Surrogate-model predictions:

We ran ML-r²SCAN on AlLiSi2As4 (210) [Pc, no. 7] (from the bulk band edges) and found that its ionisation energy is 5.28 eV. We ran ML-r2SCAN with HSE06 band edges on an oxygen-site vacancy in GaScSr2O5 [Cmc21, no. 36] (remark: further charges may be stable) and found that its (+/0) charge transition level above the VBM is 4.12 eV.